Formula & Space group & Method & Bulk modulus [GPa] \\
\hline
Tl$_3$Sb$_2$Br$_9$ & I4/mcm & ML-r²SCAN+rVV10 & 20 \\